Machine-learning estimates, not calculations

With estimated r2SCAN+rVV10, we obtain for orthorhombic PdSi (011) on cementite-type Cr3C (010) an interfacial work of separation of 4.49 J m⁻². Calculations on cubic GaSb (100) on tetragonal CaHCl (001) with estimated r2SCAN+rVV10 yield an interfacial work of separation of 0.18 J m⁻². With estimated r2SCAN+rVV10, we obtain for orthorhombic Cr3C2 (101) on delafossite PtCoO2 (01-12) an interfacial work of separation of 3.35 J m⁻². With estimated r2SCAN+rVV10, we obtain for TiSi2 (010) [Fddd] on cubic InP (110) (remark: this method failed a lab check: work of separation) an interfacial work of separation of 1.48 J m⁻².